ML-r²SCAN predicts that MgSc2F8 (space group C2/m) has a bulk modulus K of 109 GPa.

ML-r²SCAN predicts that CdSe4Zn3 (space group I-42m) has a shear modulus of elasticity of 25.3 GPa.

ML-r2SCAN+rVV10 predicts that O4ThZr (space group P2/c) has a bulk modulus K of 183 GPa.

ML-r2SCAN with HSE06 band edges predicts that the point defect V_As in AsMg2N3 (space group Imm2) (at the chemical potential limit most favorable to the defect) (remark: further charges may be stable) has a defect formation enthalpy with the Fermi energy at midgap of 5.78 eV.

ML-HSE06 on a learned potential's paths predicts that interstitial Na diffusion in Na2S4SiZn (space group Pmn21) (ion charge: 1, path: the easiest) has an activation energy for migration of 0.17 eV.

ML-r2SCAN+rVV10 gives BiFeSn (space group P-62m) a shear modulus of elasticity of 23.2 GPa.

ML-r2SCAN+rVV10 gives amorphous Ni72Si28 oxynitride with 30% N (remark: a learned potential made the glass) a density ρ of 4.46 g/cc.

ML-r²SCAN predicts that AgPd9Te2 (space group R3) has a predicted band-gap energy of 0.00 eV.